Estimates, from a fitted model

Columns: ML-estimated band gap [eV]; ML-estimated atomic volume [Å³/atom]; ML-estimated shear modulus G [GPa]; ML-estimated melting temperature [K]; ML-estimated enthalpy of formation from the elements [eV per atom]
Tl3ZrSr4P3O15: 4.06 15.53 31.3 1492 -2.79
ErYO3 [Pnma]: 5.97 13.79 79 2473 -3.92
Nd5P2Cl3O9: 4.86 16.32 37.6 1684 -3.27
Al0.1Sc0.9CuCa0.05O2: 3.86 12.56 50 1906 -2.63
Tl2MnBr4: 3.12 32.2 7.2 632 -1.03
Ca4Cu3Ge2Bi4O17: 2.28 13.91 35.8 1397 -1.89
K2TmCl4: 1.86 30.7 9.8 896 -2.28
WNa2Se4 [No. 121]: 1.85 27.9 6.5 758 -0.74
Pr4Zr(SeO)4: 1.30 20.6 42.6 1999 -2.98
Sn0.52Ca0.48S: 1.59 24.1 27.7 1329 -1.42
Tb2Ti2Se1.5S0.5O5: 1.25 15.53 54 1814 -3.11
ZnSn0.46Cu2Si0.54S4: 2.08 18.99 32.3 1317 -0.64
Na0.9Tl0.1InSe2 [No. 225]: 2.45 24.5 21.3 1090 -0.91
CsPbS6F18: 4.03 17.48 6.5 376 -1.85
Fe2SrSe3: 0.32 23.6 17.1 1345 -0.98
Cs0.5EuRb0.5Te2: 1.19 40.0 11.4 1244 -1.53